Approximate values from a learned model for known or invented materials (not calculations):

glassy Sr₀.₄₉Mg₀.₂B₀.₁₈Sc₀.₁₃O₁.₁₅₅ by ML-r²SCAN with HSE06's shift (remark: a learned potential made the glass; this method failed a lab check) → predicted optical band gap (Tauc) 4.9 eV
glassy Ga₀.₃₇Sb₀.₂₆S₀.₃₇ by an ML model of a learned potential → dens. 4.5 g/cm3